Estimated by a model fitted to DFT

compound, method, remark, work of separation W_sep [J m-2]
ScAl₃ (111) (Pm-3m)/NiPS₃ (001) (C2/m) stack, ML-predicted r2SCAN+rVV10, this method failed a lab check: work of separation, 0.63
HoMg (110) (Pm-3m)/MgI₂ (0001) (P-3m1) stack, ML-predicted r2SCAN+rVV10, this method failed a lab check: work of separation, 0.4
TiTe₂ (0001) (P-3m1)/Ca₂AsI (0001) (R-3m) stack, ML-predicted r2SCAN+rVV10, this method failed a lab check: work of separation, 0.16
Li (100) (Im-3m)/YB₂ (11-20) (P6/mmm) stack, ML-predicted r2SCAN+rVV10, -, 1.71
Im-3m Nb(110) on P4/nmm BaZrN2(001), ML-predicted r2SCAN+rVV10, this method failed a lab check: work of separation, 0.83
CdSnP₂ (100) (I-42d)/BaTiO₃ (010) (Amm2) stack, ML-predicted r2SCAN+rVV10, -, 0.64
Sr₃BiN (110) (Pm-3m)/CdTe (110) (F-43m) stack, ML-predicted r2SCAN+rVV10, -, 0.75
InGaO₃ (0001) (P6₃/mmc)/ZnSnF₆ (01-12) (R-3) stack, ML-predicted r2SCAN+rVV10, -, 0.91
Y₄C₅ (110) (Pbam)/SrCaSn (100) (Pnma) stack, ML-predicted r2SCAN+rVV10, this method failed a lab check: work of separation, 1.15
MoO₂ (10-1) (P2₁/c)/Co (0001) (P6₃/mmc) stack, ML-predicted r2SCAN+rVV10, -, 2.1
Pt₃Si (11-1) (C2/m)/Bi₂Se₃ (0001) (R-3m) stack, ML-predicted r2SCAN+rVV10, this method failed a lab check: work of separation, 0.87
Pm-3m Ni3Si(110) on P21/m V2O5(001), ML-predicted r2SCAN+rVV10, this method failed a lab check: work of separation, 1.93